Estimates for ideal, clean interfaces

Ta(110)/Pd<sub>7</sub>Se<sub>4</sub>(010) junction / ML-r²SCAN+rVV10 / ideal work of separation: 3.86 J m⁻²
Rh(100)/PrScO<sub>3</sub>(100) junction / ML-r²SCAN+rVV10 (remark: this method failed a lab check: work of separation) / ideal work of separation: 2.13 J m⁻²
cubic CuI(100)/CoAl<sub>2</sub>O<sub>4</sub>(100) junction / ML-r²SCAN+rVV10 / ideal work of separation: 1.01 J m⁻²
LuS(100)/Rb<sub>2</sub>PtC<sub>2</sub>(10-10) junction / ML-r²SCAN+rVV10 (remark: this method failed a lab check: work of separation) / ideal work of separation: 0.22 J m⁻²
ZnGa<sub>2</sub>O<sub>4</sub>(100)/MgGeAs<sub>2</sub>(001) junction / ML-r²SCAN+rVV10 / ideal work of separation: 2.32 J m⁻²
MoB(001)/Ti<sub>5</sub>Al<sub>2</sub>C<sub>3</sub>(0001) junction / ML-r²SCAN+rVV10 / ideal work of separation: 5.16 J m⁻²
Pm-3m VIr3(100) on Fm-3m ThN(111) / ML-r²SCAN+rVV10 / ideal work of separation: 4.8 J m⁻²
PbS(111)/BeO(11-20) junction / ML-r²SCAN+rVV10 / ideal work of separation: 0.32 J m⁻²